Machine-learning estimates, not calculations

At the ML-predicted hybrid DFT (HSE06) level, As on Hf's site next to C on O's site in HfO2 [Pca21] (remark: shallow levels aren't counted) shows a (+5/+3) level relative to the valence band maximum of 2.44 eV. According to surrogate hybrid DFT (HSE06), a nearest-neighbor Zn_Ge–Al_Ge pair in Ge (germanium) has a binding energy Eb for (Al_Ge-Zn_Ge)′′ formed from Al_Ge′ + Zn_Ge′′ + h⁺ (positive if bound) of -0.41 eV. At the ML-estimated hybrid DFT (HSE06) level, a nearest-neighbor Mn_i–C_O pair in α-tin monoxide [#129] (remark: shallow levels aren't counted) shows a (+3/+2) level relative to the valence band maximum of 0.28 eV. According to estimated hybrid DFT (HSE06), C on N's site next to interstitial Cl in Si2N2O [Cmc21] has a binding energy Eb for (C_N-Cl_i)^• formed from C_N^× + Cl_i^• (positive if bound) of 0.98 eV. At the ML-predicted hybrid DFT (HSE06) level, a nearest-neighbor Si_Ga–La_Ga pair in GaP (gallium phosphide) shows a binding energy Eb for (La_Ga-Si_Ga)^• formed from La_Ga^× + Si_Ga^• (positive if bound) of 0.16 eV. At the surrogate hybrid DFT (HSE06) level, a nearest-neighbor V_Ga–P_Ga pair in GaN (gallium nitride) shows a binding energy Eb for Fermi energy at the conduction band edge (positive if bound) of 2.69 eV. According to ML-predicted hybrid DFT (HSE06), oxygen-vacancy-assisted migration of oxygen-site fluorine in α-quartz silica (q=+3) has a migration barrier of 3.38 eV. At the estimated hybrid DFT (HSE06) level, a nearest-neighbor Sb_Si–Al_Si pair in hafnon (hafnium silicate) (remark: shallow levels aren't counted) shows a (+1/0) level's depth below the conduction band minimum of 6.83 eV. At the ML-predicted hybrid DFT (HSE06) level, a nearest-neighbor N_i–Ga_Si pair in Si (silicon) shows a binding energy Eb for neutral pair from neutral constituents (positive if bound) of 1.43 eV. According to surrogate hybrid DFT (HSE06), a nearest-neighbor Sn_Al–Ca_Al pair in AlN (aluminum nitride) has a binding energy Eb for neutral pair from neutral constituents (positive if bound) of 4.2 eV. According to surrogate hybrid DFT (HSE06), Al on W's site next to Ti on W's site in 2H-WS2 [P63/mmc] has a binding energy Eb for neutral pair from neutral constituents (positive if bound) of 0.14 eV. According to estimated hybrid DFT (HSE06), a nearest-neighbor Zr_Ge–N_O pair in quartz-type germanium dioxide has a binding energy Eb for Fermi energy at the conduction band edge (positive if bound) of -0.18 eV.